Calculated results with some random noise added

Task: estimate the approximate HSE06 result for Mg substituting for Ga next to Al substituting for Ga in β-Ga2O3.
Answer: binding energy at E_F = the conduction band's bottom -0.17 eV

Task: estimate the approximate r2SCAN result for Se on the Si site paired with a Si vacancy [0] in 3C-SiC (unpaired electrons: 2) (remark: In r2SCAN the search met a form with two or more host atoms on other elements' sites, 1.6 eV under the path's top).
Answer: migration barrier (in all three dimensions) 5.43 eV

Task: estimate the approximate HSE06 result for the Si-on-Al substitution and Mg at a site normally held by Al side by side in α-Al2O3 (space group R-3c).
Answer: binding energy of the pair in charge state -2 -0.11 eV

Task: estimate the approximate HSE06 result for a H interstitial next to an extra, interstitial H atom in sinoite (Si2N2O).
Answer: stabilization energy of the pair in H_i(-1) + H_i(+1) → H_i–H_i(0) 3.55 eV

Q: What does approximate HSE06 give for the Li_Al-S_N complex in wurtzite AlN?
A: The location of ε(+2/+1) above the valence band edge is 0.72 eV.

Q: What does approximate HSE06 give for the Ag_Zn-Si_Zn pair in wurtzite ZnO?
A: The binding energy (positive if they attract) (between neutral defects) is 2.75 eV.

Q: What does approximate HSE06 give for a single W atom replacing Hf and the C-on-O substitution side by side in Hf0.5Zr0.5O2 in hafnia's polar orthorhombic form, with Hf and Zr in alternate (001) planes (remark: the host may rearrange around C_O–W_Hf(+6); C_O–W_Hf(+6) may not be converged; the host may rearrange around C_O(+4))?
A: The complex binding energy, C_O(+4) + W_Hf(+2) → C_O–W_Hf(+6) is 0.7 eV.

Q: What does approximate HSE06 give for vacancy-mediated Fe_In (V_In partner), q = -3 in In2O3 (bixbyite, unpaired electrons: 5)?
A: The migration barrier (in all three dimensions) is 2.09 eV.

Task: estimate the approximate r2SCAN result for Zn on interstitial sites [0] in HfSiO4 (zircon-type).
Answer: kinetic barrier to long-range diffusion (along [0 0 1]) 0.81 eV

Q: What does approximate HSE06 give for As on Si's site next to a vacancy of O in α-quartz SiO2 (remark: the host may rearrange around As_Si–v_O(+2); As_Si–v_O(+2) may not be converged; the host may rearrange around As_Si–v_O(+1))?
A: The transition level for +2/+1 relative to the VBM is 0.84 eV.

Task: estimate the approximate HSE06 result for the C_N-Cd_Ga complex in wurtzite GaN.
Answer: E_B (neutral) 1.04 eV

Task: estimate the approximate HSE06 result for the Be-on-Ga substitution in the first coordination shell of Te on the Sb sublattice in cubic GaSb.
Answer: binding energy at E_F = the valence band's top -0.05 eV

Q: What does approximate HSE06 give for the Te_P-H_i pair in zinc-blende GaP?
A: The binding energy of the pair in charge state 0 is 0.58 eV.

Task: estimate the approximate HSE06 result for the S_C-Sn_C complex in cubic diamond (C) (remark: S_C–Sn_C(0) has rearranged away from the named sites; the host may rearrange around S_C–Sn_C(0); S_C–Sn_C(0) may not be converged; S_C–Sn_C(-1) has rearranged away from the named sites; the host may rearrange around S_C–Sn_C(-1); S_C–Sn_C(-1) may not be converged).
Answer: 0/-1 level relative to the VBM 3.99 eV

Task: estimate the approximate HSE06 result for aluminum in place of one zirconium atom next to germanium on the zirconium site in monoclinic ZrO2 (space group P21/c) (remark: the host may rearrange around Al_Zr–Ge_Zr(+2); the host may rearrange around Al_Zr(+1)).
Answer: binding energy with the Fermi level at the host's own trapped hole's level 0.33 eV

Q: What does approximate r2SCAN give for diffusing B interstitials with charge +3 in rutile GeO2?
A: The migration barrier (along [0 0 1]) is 1.12 eV.

Q: What does approximate HSE06 give for substitutional nitrogen on the oxygen sublattice in MgO (space group Fm-3m) (remark: N_O(+4) may not be converged)?
A: The +4/+3 thermodynamic level below the CBM is 6.06 eV.

Q: What does approximate HSE06 give for Si substituting for La next to F occupying one O site in hexagonal La2O3 (remark: some electrons of F_O–Si_La(-5) may be the host's own; F_O–Si_La(-5) may not be converged; the host may rearrange around F_O–Si_La(-5))?
A: The position of the 0/-5 level above the VBM is 4.79 eV.

Q: What does approximate HSE06 give for mobile interstitial H carrying total charge +1 in YOF (rhombohedral)?
A: The long-range migration barrier (within the (0 0 1) plane) is 0.3 eV.

Task: estimate the approximate r2SCAN result for Br_int with charge +1 in anatase TiO2.
Answer: activation energy for migration (in all three dimensions) 1.25 eV

Q: What does approximate HSE06 give for silicon replacing a scandium atom beside a F_O substitution in cubic Sc2O3 (space group Ia-3)?
A: The energy of the +2/0 transition above the valence band top is 5.09 eV.

Q: What does approximate r2SCAN give for the In interstitial in charge state +3 in HfO2 (polar orthorhombic) (remark: r2SCAN's barrier changed by +0.53 eV from the smaller supercell to the larger, so it may not be converged in the cell's size)?
A: The energy barrier for diffusion (excluding formation) (along [0 0 1]) is 1.72 eV.

Task: estimate the approximate HSE06 result for Zr on the B site paired with a B vacancy in the -2 charge state in BN (space group F-43m) (zinc-blende).
Answer: migration barrier (in all three dimensions) 5.21 eV

Q: What does approximate r2SCAN give for vacancy-mediated Ga diffusion in NiSi2 (space group Fm-3m) (fluorite-type, on Ni's site, paired with a vacancy of Ni) (remark: In r2SCAN the search met a form with two or more host atoms on other elements' sites, 3.3 eV under the path's top; The r2SCAN search in 96 sites also met a path whose top is at only about 3.0 eV)?
A: The long-range migration barrier (in all three dimensions) is 3.93 eV.

Task: estimate the approximate HSE06 result for a complex of a vacancy on the Zn site and a vacant Zn site in zinc-blende ZnTe (remark: v_Zn–v_Zn can rearrange into a lower defect).
Answer: fixed-charge binding energy (q = -2) 0.38 eV

Q: What does approximate HSE06 give for a complex of substitutional Se on the P sublattice and the In vacancy in cubic InP (space group F-43m) (remark: Se_P–v_In can rearrange into a lower defect; v_In can rearrange into a lower defect)?
A: The energy gain upon Se_P(+1) + v_In(-2) → Se_P–v_In(-1) is 0.9 eV.

Task: estimate the approximate HSE06 result for Cl on the S site next to a H atom at an interstitial site in molybdenite (MoS2) (space group P63/mmc).
Answer: Fermi-level-dependent binding energy at mid-gap 0.06 eV

Task: estimate the approximate HSE06 result for interstitial bromine diffusion in AlAs (space group F-43m) (zinc-blende, charge +1).
Answer: hopping barrier for long-range diffusion (in all three dimensions) 1.34 eV

Q: What does approximate HSE06 give for the nearest-neighbour pair of Si substituting for As and the Zn_Ga substitutional defect in zinc-blende GaAs?
A: The (0/-1) level measured from the valence band maximum is 0.45 eV.

Task: estimate the approximate HSE06 result for Hf hopping via vacancies in Y2O3 (space group Ia-3) (bixbyite, on Y's site, paired with a vacancy of Y, charge -2).
Answer: migration barrier (in all three dimensions) 3.6 eV

Task: estimate the approximate HSE06 result for substitutional Na on the Cu site in the first coordination shell of an extra H atom between lattice sites in Cu2O (space group Pn-3m).
Answer: binding energy when E_F lies at mid-gap -0.21 eV

Task: estimate the approximate HSE06 result for H at an interstitial site as a nearest neighbour of the H interstitial in rhombohedral LaAlO3.
Answer: binding energy for H_i(+1) + H_i(+1) → H_i–H_i(+2) 0.25 eV